Surrogate-model predictions

According to estimated r²SCAN+rVV10, Pm-3m NdCd(110) on Fd-3m LaPt2(110) has a W_sep of 2.8 J/m^2. According to estimated r²SCAN+rVV10, P4/nmm CaHBr(001) on P63/mmc MoS2(0001) has a W_sep of 0.25 J/m^2.